Rough figures, taken from calculations and perturbed at random

[approximate HSE06] monoclinic ZrO2, Y_Zr substitutional defect and a vacant O site side by side: +1/0 charge-state transition energy above the VBM = 3.73 eV
[approximate HSE06] alpha-Al2O3, nearest-neighbour pair of one Si atom in place of a host Al atom and the Ti-on-Al substitution: +1/0 level relative to the VBM = 6.33 eV
[approximate HSE06] 4H-SiC (P63mc), interstitial O in the first coordination shell of an interstitial C atom: (0/-1) level measured from the valence band maximum = 2.61 eV
[approximate HSE06] o-HfO2 (Pca21), Y_Hf substitution (remark: the host may rearrange around Y_Hf(+1)): transition level above valence band (+1/0) = 0.17 eV
[approximate HSE06] w-AlN, Zn on Al's site next to Zr on Al's site: thermodynamic charge transition level (0/-1) from the valence band = 4.85 eV
[approximate HSE06] diamond cubic Si (Fd-3m), complex of the Zn-on-Si substitution and one Zn atom in place of a host Si atom at nearest-neighbour separation: +1/0 charge-state transition energy above the VBM = 0.27 eV
[approximate HSE06] β-Ga2O3 (C2/m), Mo on the Ga site: energy of the +1/0 transition above the valence band top = 3.1 eV
[approximate HSE06] sinoite (Si2N2O), complex of a vacant Si site and interstitial H (remark: the host may rearrange around v_Si–H_i(-1)): transition level above valence band (-1/-2) = 2.86 eV